Al8Zn (space group I4/mmm); ML-DFT (r2SCAN); free-carrier plasma frequency 9.9 eV
La2Au3Pd (space group Pmm2); ML-DFT (r2SCAN); free-carrier plasma frequency 4.2 eV